Estimated by a model fitted to DFT

Calculations on Mn on Hf's site next to interstitial C in HfO2 in Pca21 with ML-HSE06 (remark: shallow levels aren't counted) yield a transition level above valence band (-2/-3) of 4.25 eV.

With ML-HSE06, we obtain for a Co–Ba defect pair (CoC–BaSi) in 4H-carborundum a binding energy (positive if they attract) (Ba_Si(0) + Co_C(0) → Ba_Si–Co_C(0)) of 2.64 eV.

With ML-estimated r²SCAN, we obtain for interstitial Mo (Mo_i) diffusion in θ-aluminium oxide in C2/m, No. 12 (+1 charge state) a migration barrier of 0.61 eV.

Calculations on a vacancy–Mg defect pair (VZr–MgZr) in monoclinic zirconium oxide with surrogate HSE06 (remark: shallow levels aren't counted) yield a transition level above valence band (-2/-4) of 2.23 eV.